Rough figures, taken from calculations and perturbed at random.

Approximate r²SCAN predicts the transition level above valence band (+1/-1) for a S-on-O substitution complexed with a Lu-on-Hf substitution (S_O–Lu_Hf) in m-hafnium oxide (remark: a level of Lu_Hf–S_O may be missing) to be about 1.23 eV.
Note that the approximate HSE06 transition level above valence band (0/-1) for a Mg-site vacancy complexed with a Li-on-Mg substitution (V_Mg–Li_Mg) in cubic magnesium oxide (Fm-3m) is about 0.99 eV.
For Al on Zr's site next to Sc on Hf's site in HfZrO4 (Pc, an ordered alloy) (remark: Al_Zr–Sc_Hf(+2) can rearrange into a lower defect; the host may rearrange around Al_Zr–Sc_Hf(+2); the host may rearrange around Al_Zr–Sc_Hf(0); Al_Zr–Sc_Hf can rearrange into a lower defect), we find the approximate HSE06 transition level above valence band (+2/0) to be 0.37 eV.
Going by approximate HSE06, the transition level above valence band (0/-1) for a Se-on-S substitution complexed with a F-on-S substitution (Se_S–F_S) in molybdenite (molybdenum disulfide) (P63/mmc) (remark: F_S–Se_S(0) has its parts in two layers; F_S–Se_S(-1) has its parts in two layers) should be about 1.04 eV.
For interstitial H next to interstitial H in α-SnO (P4/nmm), approximate r²SCAN gives the transition level above valence band (+2/0) as 0.11 eV.
The transition level above valence band (0/-1) obtained with approximate r²SCAN for Hf on Si's site in beta-Si3N4 (P63/m) is about 4.0 eV.
Turning to a N-site vacancy (V_N) in c-boron nitride (remark: v_N(-3) can rearrange into a lower defect; v_N(-3) has rearranged away from the named sites; v_N can rearrange into a lower defect; at or just beyond a band edge in HSE06), the approximate HSE06 transition level above valence band (-1/-3) amounts to 6.43 eV.
Entry for an Al-on-Zr substitution complexed with an Al-on-Hf substitution (Al_Zr–Al_Hf) in monoclinic HZO (Pc, long-range-ordered alloy) (remark: the host may rearrange around Al_Hf–Al_Zr(0)): approximate PBE0 transition level above valence band (0/-2) = 1.6 eV.
For a Mg-on-Al substitution complexed with a C-on-O substitution (Mg_Al–C_O) in corundum (alumina), we find the approximate r²SCAN transition level above valence band (0/-1) to be about 2.5 eV.
Using approximate r²SCAN, we find that the transition level above valence band (0/-1) for a Sn-on-Si substitution complexed with a P-on-Si substitution (Sn_Si–P_Si) in alpha-quartz silica (remark: the host may rearrange around P_Si–Sn_Si(-1)) is 4.56 eV.
Q: What is the approximate HSE06 transition level above valence band (+4/+3) for a N-on-O substitution complexed with a N-on-O substitution (N_O–N_O) in C-type scandium oxide (remark: the host may rearrange around N_O–N_O(+4))? A: 0.5 eV.
